{"formula": "amorphous hafnium-silicon-arsenic (22 at.% Hf, 69 at.% Si and 9 at.% As)", "xc": "ML-r²SCAN+rVV10", "remark": "a learned potential made the glass", "formation energy [eV/atom]": -0.14}
{"formula": "BaIn3Bi", "sg": "I4mm", "case": "(110) slab", "xc": "ML-r²SCAN+rVV10", "work function [eV]": 3.56}
{"formula": "Rb2ThSi3O9", "sg": "P63/m", "case": "I-on-O substitution", "xc": "ML-r²SCAN with HSE06 band edges", "remark": "further charges may be stable", "transition level above valence band (+1/0) [eV]": 4.48}
{"formula": "CdGeAs2", "sg": "I-42d", "case": "Cd and Ge on each other's sites, charge: 0", "xc": "ML-r2SCAN", "energy to exchange two nearby atoms [eV]": 1.29}
{"formula": "amorphous O oxide", "xc": "ML-r²SCAN+rVV10", "remark": "a learned potential made the glass", "density [g/cm³]": 4.04}
{"formula": "Bi2(SO4)3", "sg": "R-3", "xc": "ML-r2SCAN", "mean electron effective mass [electron masses]": 2.24}
{"formula": "amorphous Sn23.4In6.8Nb3.7O66.2", "xc": "ML-r2SCAN", "remark": "a learned potential made the glass", "static dielectric constant": 15.7}
{"formula": "Mg3Be on an a-SiO2 substrate", "xc": "ML-r2SCAN", "remark": "a learned potential made the glass; this method failed a lab check", "effective work function [eV]": 3.38}
{"formula": "BeZnSi2P4", "sg": "I-42m", "xc": "ML-r2SCAN", "mean electron effective mass [electron masses]": 0.35}
{"formula": "1L SnSe contacted by Au (100)", "xc": "ML-r²SCAN+rVV10", "unrelaxed work of separation [J/m²]": 1.02}
{"formula": "GaGeAs2", "sg": "P-3m1", "xc": "ML-HSEsol", "predicted band gap [eV]": 0.56}
{"formula": "NbCr2/β-Ga2O3 (100) interface", "xc": "ML-r2SCAN", "interface energy [J/m²]": -0.61}
{"formula": "FeGe4P4", "sg": "P1", "xc": "ML-r2SCAN", "remark": "without LO-TO splitting", "highest zone-center phonon frequency [cm⁻¹]": 420}
{"formula": "Y3Te2Se", "sg": "I4/mmm", "xc": "ML-HSE06", "predicted band gap [eV]": 0.00}
{"formula": "amorphous Si73Ta27 oxynitride with 38% N", "xc": "ML-HSE06", "remark": "a learned potential made the glass", "predicted gap with tail states [eV]": 3.26}
{"formula": "Ti8Tl6O3F27", "sg": "Fdd2", "xc": "ML-r²SCAN+U", "mean electron effective mass [electron masses]": 18.8}
{"formula": "MgCuBS3", "sg": "P63/m", "xc": "ML-HSE06", "remark": "without LO-TO splitting", "highest zone-center phonon frequency [cm⁻¹]": 882}
{"formula": "NaPrSe2", "sg": "I41/amd", "xc": "ML-r²SCAN+rVV10", "bulk modulus [GPa]": 44.3}
{"formula": "Hg(O2)F", "sg": "P21", "xc": "ML-HSE06", "predicted band gap [eV]": 2.46}
{"formula": "Re2P/Ga2AsP (001) interface", "xc": "ML-r2SCAN", "interface energy [J/m²]": 1.49}
{"formula": "Sr2ZnPdO5", "sg": "Cmc21", "case": "H interstitial defect", "xc": "ML-HSE06", "remark": "further charges may be stable", "transition level above valence band (0/-1) [eV]": 1.82}
{"formula": "Th6AlC4", "sg": "Cmcm", "xc": "ML-r²SCAN+rVV10", "shear modulus [GPa]": 54}
{"formula": "K2NaGaSb2", "sg": "Ibam", "case": "K vacancy migration, ion charge: 2, path: the easiest", "xc": "ML-r²SCAN+rVV10 on a learned potential's paths", "migration barrier [eV]": 0.50}
{"formula": "Mg2Cd2O3(OH)2", "sg": "P-3m1", "xc": "ML-r²SCAN+rVV10", "hole mass [m_e]": 2.66}